{"compound": "glassy GeO2–Nb2O5–Ta2O5–Al2O3 (65.8 mol% GeO2, 15.4 mol% Nb2O5, 10.7 mol% Ta2O5, 8.1 mol% Al2O3)", "method": "ML-r2SCAN+rVV10", "remark": "a learned potential made the glass", "density [g/cm³]": 4.41}